Surrogate-model predictions

## SiC2N4(100)/ScAuSn(100) interface
ML-predicted r2SCAN+rVV10 results
interfacial work of separation: 1.94 J/m²

## Ni(111)–tungsten carbide-type MoC(10−11) interface
ML-predicted r2SCAN+rVV10 results
remark: this method has passed no lab check, and failed one on pairs that react
interfacial work of separation: 4.06 J/m²

## Mo2C(101)/Ba2NF(01-12) interface
ML-predicted r2SCAN+rVV10 results
remark: this method failed a lab check: work of separation
interfacial work of separation: 1.84 J/m²

## YCu5(11-21)/Ta2GaC(0001) interface
ML-predicted r2SCAN+rVV10 results
interfacial work of separation: 4.04 J/m²

## VN(100)/KHgF3(110) interface
ML-predicted r2SCAN+rVV10 results
remark: this method failed a lab check: work of separation
interfacial work of separation: 1.99 J/m²

## ScPd3(100)/AuSn4(010) interface
ML-predicted r2SCAN+rVV10 results
interfacial work of separation: 2.71 J/m²

## Zr2Ni(110)/ZrRu(111) interface
ML-predicted r2SCAN+rVV10 results
interfacial work of separation: 4.29 J/m²

## ScNiSb(110)/CuInTe2(110) interface
ML-predicted r2SCAN+rVV10 results
interfacial work of separation: 1.76 J/m²